Every entry in this file is a machine-learned estimate of what the listed functional would return, not a calculated or measured result. Some random noise has been added.

Note on a single Ru interstitial at the junction of Ti and Ge(110) (remark: an idealized interface): segregation energy (final minus initial energy as the dopant leaves the semiconductor interior for the best interface site) with ML-predicted r2SCAN is -2.57 eV.
The best-site segregation energy (interface minus semiconductor interior) for one Zr atom in an interstitial position at the interface of Na (bcc) on SiGe(110) (remark: an idealized interface), according to ML-predicted r2SCAN, is -1.3 eV.
Applied to one W atom in an interstitial position at an interface site in the amorphous Ga2O3/Ge(001) stack (remark: an idealized interface; a learned potential made the glass), ML-predicted r2SCAN gives the segregation energy (energy change on moving the dopant from inside the semiconductor to its most stable interface site) as about -2.2 eV.
[ML-predicted r2SCAN] The best-site segregation energy (interface minus semiconductor interior) for Sb on the Si sublattice sitting between the amorphous Ca0.8Ge0.2O1.2 film and the SiGe(001) surface (remark: an idealized interface; a learned potential made the glass) is -0.2 eV.
Our ML-predicted r2SCAN estimate of the segregation energy (minimum dopant energy over interface sites minus its energy within the semiconductor) for N at a site normally held by Si at the junction of HfN and Si(001) (remark: an idealized interface) is -2.04 eV.
For an interface between ZrCr2 and Si(001) containing a substitutional Te atom (remark: an idealized interface), the bulk-to-interface segregation energy expected from ML-predicted r2SCAN is about -1.28 eV.
System: In substituting for Si at the interface of Nb3Rh on SiGe(110) (remark: an idealized interface); functional: ML-predicted r2SCAN; minimum segregation energy (interface minus semiconductor interior, at the most favourable site): -1.4 eV.
Entry for vanadium at an interstitial site at the interface between Tm and SiGe(001) (remark: an idealized interface): ML-predicted r2SCAN dopant segregation energy = about -1.7 eV.
